| Formula | Symmetry | System | Theory | Remark | Result |
|---|---|---|---|---|---|
| BiVO4 | Pnc2, #30 | - | ML-r2SCANh | - | high-frequency dielectric constant 5.71 |
| Sr8Y4CuW3O24 | I4/mmm, #139 | - | ML-DFT (r2SCAN) | - | mh 4.2 m0 |
| Ac2CuO4 | I4/mmm, #139 | nitrogen at the oxygen position (N_O) | ML-hybrid DFT (HSE06) | further charges may be stable | transition level ε(0/−1) measured from the VBM 1.55 eV |
| ZnSc2GeO6 | Cm, #8 | - | ML-r2SCAN+U | without LO-TO splitting | maximum zone-center phonon frequency (no LO-TO splitting) 752 cm-1 |